crystal; symmetry; case; functional; E_vac − EF [eV]
Cu5V12O30; C2/m; (101) surface; ML-GGA-PBEsol; 5.39
Ca2Pd6Te (100); C2/m; -; ML-r²SCAN; 3.87
Dy2Ir3Zn4 (100); P2_1/c; -; ML-r²SCAN; 3.61
La2CoAuN (100); P4/mmm; -; ML-r²SCAN; 2.65
tetragonal TiIr (111); -; -; ML-r²SCAN; 4.07
BaGa3 (10-10); P6_3/mmc; -; ML-r²SCAN; 2.27
Ca2Ti30In9Ag6Sb13 (10-10); P-62m; -; ML-r2SCAN+rVV10; 4.26
USb; Pm-3m; (221) surface; ML-r²SCAN; 3.81
HfPdSi; P21/m; (100) surface; ML-r²SCAN; 3.39
Y5Mg3; C2/m; (13-2) surface; ML-r²SCAN; 3.38
LaAu2Al2 (001); P4/nmm; -; ML-r²SCAN; 3.13
KHg8; I4/mmm; (301) surface; ML-r²SCAN; 3.52
NaTaB3 (0001); R-3m; -; ML-r2SCAN+rVV10; 3.55
Ba2SrSn2 (221); P4/mbm; -; ML-r²SCAN; 2.69
Co7P4 (0001); P-6m2; -; ML-r²SCAN; 4.45
NaBi2 (111); Fd-3m; -; ML-r²SCAN; 3.21